Learned estimates of DFT results for known or invented materials

We ran ML-r²SCAN with HSE06 band edges on Fe3Pt/6H-SiC(0001) (remark: this method failed a lab check) and found that its electron injection barrier is 1.3 eV.
We ran ML-r²SCAN with HSE06 band edges on RhGa/CdSe(0001) (remark: this method failed a lab check) and found that its electron injection barrier is -0.1 eV.
We ran ML-r²SCAN with HSE06 band edges on LaNi5/Si(110) (remark: this method failed a lab check) and found that its electron injection barrier is 0.5 eV.
When Ti5Sn3 on Si(111), with segregated Sr is calculated with ML-r²SCAN with HSE06 band edges (remark: this method failed a lab check), the electron injection barrier is 0.3 eV.
We ran ML-r²SCAN with HSE06 band edges on ZrIr2/CdTe(110) (remark: this method failed a lab check) and found that its electron injection barrier is 0.0 eV.
We ran ML-r²SCAN with HSE06 band edges on ZrGa/ZnS(001) (remark: this method failed a lab check) and found that its electron injection barrier is 1.1 eV.
We ran ML-r²SCAN with HSE06 band edges on AgZn/Si(100) (remark: this method failed a lab check) and found that its electron injection barrier is 0.6 eV.
We ran ML-r²SCAN with HSE06 band edges on Zr/3C-SiC(110) (remark: this method failed a lab check) and found that its electron injection barrier is 0.5 eV.
When Mo3Ga/β-Ga2O3(100) is calculated with ML-r²SCAN with HSE06 band edges (remark: this method failed a lab check), the electron injection barrier is 0.4 eV.
When Be4B/6H-SiC(0001) is calculated with ML-r²SCAN with HSE06 band edges (remark: this method failed a lab check), the electron injection barrier is 0.6 eV.
When BeCo/β-Ga2O3(100) is calculated with ML-r²SCAN with HSE06 band edges (remark: this method failed a lab check), the electron injection barrier is 0.0 eV.
We ran ML-r²SCAN with HSE06 band edges on TiB2/GaSb(100) (remark: this method failed a lab check) and found that its electron injection barrier is 0.4 eV.